Estimated by a model fitted to DFT

| formula | functional | remark | result |
|---|---|---|---|
| P-6m2 WC(11-20) on Fd-3m LaNi2(111) | ML-estimated r2SCAN+rVV10 | - | work of separation (WoS) 3.6 J/m² |
| bcc Ta(110) deposited on bcc Mo(100) | ML-estimated r2SCAN+rVV10 | - | work of separation (WoS) 4.9 J/m² |
| Ca(001) deposited on MnP-structured PtSi(210) | ML-estimated r2SCAN+rVV10 | this method has passed no lab check, and failed one on pairs that react | interfacial cleavage energy 2.6 J/m² |
| Be(0001) deposited on matlockite-structured LaOCl(001) | ML-estimated r2SCAN+rVV10 | this method failed a lab check: a work of adhesion's change between two substrates | interfacial cleavage energy 0.3 J/m² |
| hexagonal WC(10-10) deposited on α-BaCu2S2(100) | ML-estimated r2SCAN+rVV10 | this method failed a lab check: work of separation | work of separation (WoS) 2 J/m² |
| α-Ti3SiC2(0001) deposited on post-perovskite CaPtO3(110) | ML-estimated r2SCAN+rVV10 | this method failed a lab check: work of separation | work of separation (WoS) 7.3 J/m² |
| P63/mcm Hf5Ge3(10-11) on P-3m1 HfSe2(0001) | ML-estimated r2SCAN+rVV10 | this method failed a lab check: work of separation | work of separation (WoS) 1.3 J/m² |
| fcc Ag(111) deposited on cubic TiN(100) | ML-estimated r2SCAN+rVV10 | - | work of separation (WoS) 1.3 J/m² |
| tetragonal Ta3B2(111) deposited on hexagonal VP(10-10) | ML-estimated r2SCAN+rVV10 | - | work of separation (WoS) 3.6 J/m² |
| cubic TiRu(100) deposited on tetragonal TiAl(001) | ML-estimated r2SCAN+rVV10 | - | work of separation (WoS) 5.2 J/m² |